Estimates, from a fitted model

Columns: ML-estimated band gap [eV]; ML-estimated mean atomic volume [Å³]
Al1 Nd1 O4 Sn1 | 3.31 13.7
Mg3CdSe4 | 3.30 26
Cs0.9I3K0.1Sn | 1.29 45
H1 K3 O8 P2 Sr1 | 7.17 14.2
Co4Ta0.2Nb1.8O9 | 2.35 10.9
Rb0.96Cs0.04ScSe2O6 | 5.08 16.6
Y0.96La0.04TaO4 | 4.95 12.4
Ba3 I12 K4 Sn1 | 2.98 45
Ti0.15Pb0.85O | 2.31 18.7
Cs1.97K0.03AgBiBr6 | 2.14 36
LiCl0.25I0.75 | 6.20 25
Cl6 Co1 Pd1 Rb2 | 2.03 26
Sn0.85Ti0.15O | 1.59 17.7
Si0.94Ge0.06O2 (P42/mnm, no. 136) | 8.18 7.9
Cr4 O25 Ta7 | 2.54 11.8
Ca0.9Sr0.1F2 | 11.07 13.8
Tl2Hg2SbPdBr11 | 2.20 31
CsCu0.5Ag1.5TlS3 | 1.17 26
InSb0.6P0.4 | 0.39 30
ZrPb0.97Ba0.03S3 | 1.42 24
Gd4 Ge1 O10 Zn2 | 4.81 13.5
Ge0.2Si0.8S | 1.90 22
Cs2 Hf1 Na2 Te4 | 2.35 41
Br1 K2 O2 Tb1 | 4.76 22
Rb0.98Cs0.02H2I3O9 | 4.08 14.9
As1 Mn1 Se1 | 1.26 21
Ba1 Mn2 Se4 (I-42d, no. 122) | 1.15 25
K1 P1 S6 | 2.88 25
Ba5 N1 Nb1 O7 Sr1 | 2.74 18.7
Cd5 Hg1 Se6 | 1.06 28
TiCo0.44Ni0.56O3 | 2.27 10.2
Y2Si3N3.85S0.15O3 | 4.89 12.6